ML-r²SCAN predicts that Y4N2O3 (C2/m) has an electronic permittivity of 4.93.

ML-HSE06 gives NbOSe (P21/c) an estimated band gap of 0.66 eV.